{"compound": "(ZnO)0.58(HfO2)0.32(SnO2)0.1 glass", "method": "ML-r2SCAN+rVV10", "remark": "a learned potential made the glass", "density [g/cm³]": 7.24}